ML-r2SCAN+U predicts that triclinic Ca2 Ge1 O3 (space group P1̄) has a highest phonon frequency of 715 cm-1.
ML-r2SCAN+U gives monoclinic Pr₂CaMnO₆ (praseodymium calcium manganese oxide) (space group P2₁/c) a highest phonon frequency of 679 cm-1.